Machine-learning estimates, not calculations

Calculations on Ag_{Hf}-S_{O} in ferroelectric orthorhombic hafnia with estimated HSE (remark: shallow levels aren't counted) yield a charge-state transition level (1+/1-) under the CBM of 3.7 eV.